Estimates for ideal, clean interfaces

1. HoRh(100)/CoPt(101) junction: estimated r2SCAN+rVV10 W_sep 3.93 J m-2
2. GdInO₃(101̄0)/NbFeSb(110) junction: estimated r2SCAN+rVV10 W_sep 2.03 J m-2